Estimates from a network trained on simulations for real and hypothetical materials (not first-principles results):

[ML-r2SCAN+U] orthorhombic Ni3MgF8 (C222): vib. free energy (298 K) = 26 meV per atom
[ML-r2SCAN+rVV10] triclinic PdNF (P-1): vib. free energy (298 K) = 29 meV per atom
[ML-r2SCAN] NbFe2 (Fd-3m): vib. free energy (298 K) = -4 meV per atom
[ML-r2SCAN] Gd2O2Se (Im-3m): vib. free energy (298 K) = 0 meV per atom
[ML-r2SCAN+rVV10] monoclinic neodymium hydroxychloride (Nd(OH)2Cl) (P21/m): vib. free energy (298 K) = 108 meV per atom
[ML-r2SCAN+rVV10] triclinic arsenic monosulfide (AsS) (P-1): vib. free energy (298 K) = -20 meV per atom
[ML-r2SCAN] jervisite (ScNaSi2O6): vib. free energy (298 K) = 67 meV per atom
[ML-r2SCAN] BaBiBS4 (P21/m): vib. free energy (298 K) = -10 meV per atom